Surrogate-model predictions

| Crystal | System | Method | Stabilization energy of the pair in C_i(+4) + Co_i(+2) → C_i–Co_i(+6) [eV] |
|---|---|---|---|
| ferroelectric orthorhombic HfO2 | interstitial C atom with one Co atom in an interstitial position as its nearest neighbour | ML-estimated HSE06 | -1.28 |